ML estimates for possibly hypothetical materials (not first-principles results)

When Ga7As3O18 in P21/c is calculated with ML-r2SCAN+rVV10, the average electron effective mass is 0.29 m_e. When CsKNa2Se2 in P4mm is calculated with ML-r2SCAN+rVV10, the average electron effective mass is 0.274 m_e. When N2MgRhO6 in R3 is calculated with ML-DFT-r2SCAN, the average electron effective mass is 8.5 m_e. We ran ML-DFT-r2SCAN on F₆MgRb₂Sn in Fm3̄m, #225 and found that its average electron effective mass is 1.13 m_e. When MoO₆Sr₂Y in Immm, #71 is calculated with ML-r2SCAN+U, the average electron effective mass is 0.99 m_e. When CaO₅Sr₄ in P6₃/mmc, #194 is calculated with ML-DFT-r2SCAN, the average electron effective mass is 0.63 m_e. We ran ML-DFT-r2SCAN on Cd₂H₂MoO₆ in P2₁/c, #14 and found that its average electron effective mass is 1.53 m_e. We ran ML-r2SCAN+U on Co₃O₆Y in C2/m, #12 and found that its average electron effective mass is 1.93 m_e. When Fr2TlScCl6 in Fm-3m is calculated with ML-r2SCAN+rVV10, the average electron effective mass is 3.2 m_e. When LiLuO₂ in P3m1, #156 is calculated with ML-DFT-r2SCAN, the average electron effective mass is 0.51 m_e. When B₂C₈N₈Pt in P3̄m1, #164 is calculated with ML-r2SCAN+rVV10, the average electron effective mass is 3.0 m_e. When Al3SiSe2NF6 in P-4m2 is calculated with ML-r2SCAN+rVV10, the average electron effective mass is 0.45 m_e. We ran ML-HSE06 with spin-orbit coupling where it matters, over all directions on O₆RbTaW in P4/m, #83 (carriers: electrons) and found that its average electron effective mass is 1.14 m_e. When Cs6Na3In4As7 in Ibam is calculated with ML-r2SCAN+rVV10, the average electron effective mass is 0.193 m_e. When MgMo(SeO4)2 in P-1 is calculated with ML-DFT-r2SCAN, the average electron effective mass is 5.3 m_e. We ran ML-r2SCAN+rVV10 on HgMg₃Te₄ in Pnn2, #34 and found that its average electron effective mass is 0.202 m_e. We ran ML-DFT-r2SCAN on CdO₉Tc₂Te in Pnma, #62 and found that its average electron effective mass is 5.4 m_e. We ran ML-r2SCAN+rVV10 on Cs₂Po₂PtXe₃ in P3m1, #156 and found that its average electron effective mass is 0.46 m_e. We ran ML-r2SCAN+rVV10 on KO₂Rb₃ in C2/m, #12 and found that its average electron effective mass is 0.41 m_e. When Cs₃RbTe₂ in P4₂/mnm, #136 is calculated with ML-r2SCAN+rVV10, the average electron effective mass is 0.32 m_e. When As₄Ba₃Ca₂Sb₆Sr₁₀ in P1̄, #2 is calculated with ML-r2SCAN+rVV10, the average electron effective mass is 0.73 m_e. When HfH₄C₇N₂O₄ in C2/c, #15 is calculated with ML-DFT-r2SCAN, the average electron effective mass is 4.3 m_e. When O₂₁RaTeZr₉ in P3₂21, #154 is calculated with ML-DFT-r2SCAN, the average electron effective mass is 3.6 m_e. When As₂CaS₄ in P1, #1 is calculated with ML-r2SCAN+rVV10, the average electron effective mass is 0.53 m_e. When BaPr2(SeO3)4 in P-1 is calculated with ML-DFT-r2SCAN, the average electron effective mass is 3.4 m_e. When As₂Cl₂Mg in C2/m, #12 is calculated with ML-r2SCAN+rVV10, the average electron effective mass is 0.42 m_e. We ran ML-r2SCAN+rVV10 on CsK2PbCl5 in Immm and found that its average electron effective mass is 0.67 m_e. We ran ML-r2SCAN+U on F₂₈In₆Li₃Mo₅ in I4̄, #82 and found that its average electron effective mass is 3.8 m_e. We ran ML-r2SCAN+rVV10 on sodium hexabromoplatinate(IV) (Na₂PtBr₆) in C2/m, #12 and found that its average electron effective mass is 1.34 m_e. When Gd₄Po₃S₄ in Fm3̄m, #225 is calculated with ML-r2SCAN+rVV10, the average electron effective mass is 0.56 m_e. When I₄K₂Pb in Cmmm, #65 is calculated with ML-r2SCAN+rVV10, the average electron effective mass is 0.61 m_e. We ran ML-DFT-r2SCAN on praseodymium trihydride (PrH₃) in P3̄c1, #165 and found that its average electron effective mass is 0.47 m_e.